formula & symmetry & theory & bulk elastic modulus [GPa] \\
\hline
InSb$_{2}$MoPtS$_{6}$ & I4cm, tetragonal & ML-r2SCAN+rVV10 & 62 \\
HfZn$_{2}$Ga & P4/mmm, tetragonal & ML-r2SCAN+rVV10 & 121 \\
Cr3ReC4 & P1 & ML-DFT (r2SCAN) & 289 \\
Sc4FeSe4S2 & Pm & ML-r2SCAN+rVV10 & 69 \\
HfAs2O7 & Cmmm & ML-r2SCAN+U & 155 \\
In4Te3S3 & P21 & ML-DFT (r2SCAN) & 20.2 \\
TiMnGa2MoP5 & Pmm2 & ML-DFT (r2SCAN) & 123 \\
MgCdC & F-43m & ML-r2SCAN+rVV10 & 98 \\
Ca$_{8}$Mn$_{15}$SiInP$_{15}$ & P1, triclinic & ML-DFT (r2SCAN) & 62 \\
LaCuSnNO7 & Fdd2 & ML-DFT (r2SCAN) & 107 \\
Sc$_{8}$FeV$_{2}$ & C2/m, monoclinic & ML-DFT (r2SCAN) & 64 \\
SrAg$_{2}$Zn$_{3}$ & Cmcm, orthorhombic & ML-DFT (r2SCAN) & 63 \\